Surrogate-model predictions

Pnnm Ti2Se(010) on R3m InSe(0001) / estimated r2SCAN+rVV10 (remark: this method failed a lab check: work of separation) / work of separation: 1.64 J/m²
Fm-3m Pt(110) on Fm-3m Mg2Ge(110) / estimated r2SCAN+rVV10 (remark: this method failed a lab check: work of separation) / work of separation: 3.82 J/m²
TbZn(110)/BaPbO3(001) / estimated r2SCAN+rVV10 (remark: this method failed a lab check: work of separation) / work of separation: 3.8 J/m²
Pnnm RuAs2(010) on R-3m B6O(0001) / estimated r2SCAN+rVV10 / work of separation: 2.68 J/m²
Cu2HgGeS4(110)/NaI(100) / estimated r2SCAN+rVV10 / work of separation: 0.28 J/m²
NbP(001)/Nb3Ge(110) / estimated r2SCAN+rVV10 / work of separation: 4.45 J/m²
TiSi(001)/SrCaSi(100) / estimated r2SCAN+rVV10 (remark: this method failed a lab check: work of separation) / work of separation: 1.09 J/m²
PdCoO2(0001)/BaO(100) / estimated r2SCAN+rVV10 (remark: this method failed a lab check: work of separation) / work of separation: 1.66 J/m²
ZrW2(111)/Ge(111) / estimated r2SCAN+rVV10 (remark: this method failed a lab check: work of separation) / work of separation: 3.27 J/m²
LaCu2(10-11)/BaNbO3(100) / estimated r2SCAN+rVV10 / work of separation: 1.99 J/m²
Ba2ZnBi2(011)/InSe(0001) (P6_3/mmc) / estimated r2SCAN+rVV10 / work of separation: 0.41 J/m²
FeNi3(100)/Ho(0001) / estimated r2SCAN+rVV10 / work of separation: 4.01 J/m²
PtCoO2(0001)/SrCaSi(001) / estimated r2SCAN+rVV10 (remark: this method failed a lab check: work of separation) / work of separation: 4.09 J/m²
TmAu(100)/SrY2O4(001) / estimated r2SCAN+rVV10 (remark: this method failed a lab check: work of separation) / work of separation: 1.81 J/m²
I4/mmm KrF2(112) on P63/mmc MoSe2(0001) / estimated r2SCAN+rVV10 / work of separation: 0.26 J/m²
Bi(0001)/Ba2Bi2O5(10-1) / estimated r2SCAN+rVV10 (remark: this method failed a lab check: work of separation) / work of separation: 0.35 J/m²
NiGe(101)/CuAu3(110) / estimated r2SCAN+rVV10 / work of separation: 2.54 J/m²
SrRuO3(100)/YScO3(001) / estimated r2SCAN+rVV10 (remark: this method failed a lab check: work of separation) / work of separation: 3.34 J/m²
Nb3Ge(111)/TiRe(100) / estimated r2SCAN+rVV10 / work of separation: 5.45 J/m²
I4/mcm Mo2B(001) on I4/mmm VNi3(001) / estimated r2SCAN+rVV10 / work of separation: 6.39 J/m²
P4/nmm TaMoN(001) on I4/mmm VNi3(101) / estimated r2SCAN+rVV10 / work of separation: 3.07 J/m²
CaCO3(10−14) with a Zn(0001) overlayer / estimated r2SCAN+rVV10 (remark: this method failed a lab check: a work of adhesion's change between two substrates) / work of separation: 0.41 J/m²
PtIn2(111)/In(110) / estimated r2SCAN+rVV10 / work of separation: 1.27 J/m²
BaO(110) with a NiAl(110) overlayer / estimated r2SCAN+rVV10 (remark: this method failed a lab check: a work of adhesion's change between two substrates) / work of separation: 1.32 J/m²
Ta2C(01-11)/NbAu2(10-10) / estimated r2SCAN+rVV10 / work of separation: 4.77 J/m²
Fm-3m Au(110) on Cmc21 Ge2ON2(110) / estimated r2SCAN+rVV10 (remark: this method failed a lab check: work of separation) / work of separation: 1.33 J/m²
Ba2Nb5O9(001)/LuRh2(100) / estimated r2SCAN+rVV10 / work of separation: 2.05 J/m²
ScPt3(111)/Nb2AlC(0001) / estimated r2SCAN+rVV10 / work of separation: 5.12 J/m²
Immm K2PtS2(001) on P63mc CuI(10-10) / estimated r2SCAN+rVV10 / work of separation: 0.37 J/m²
P63/mmc Pt2Si3(10-10) on Im-3m Ta(110) / estimated r2SCAN+rVV10 / work of separation: 3.9 J/m²
P63/mmc Ta4AlC3(0001) on P21212 Pd7Se4(110) / estimated r2SCAN+rVV10 / work of separation: 3.8 J/m²
CaF2(110)/AgI(100) / estimated r2SCAN+rVV10 / work of separation: 0.3 J/m²